A fitted model's guesses (not simulated directly):

C₁₄H₁₄O₃ in P2₁ | ML-r²SCAN+U (remark: without LO-TO splitting) | highest phonon wavenumber at q = 0 (without LO–TO splitting) 3150 cm^-1
CuTiNbO5 in P21 | ML-HSE06 (remark: without LO-TO splitting) | highest phonon wavenumber at q = 0 (without LO–TO splitting) 912 cm^-1
Mo₇Ru₆B₈ in P6/m | ML-r2SCAN (remark: without LO-TO splitting) | highest phonon wavenumber at q = 0 (without LO–TO splitting) 669 cm^-1
Cs₂Li₃I₅ in C2/m | ML-r²SCAN+rVV10 (remark: without LO-TO splitting) | highest phonon wavenumber at q = 0 (without LO–TO splitting) 321 cm^-1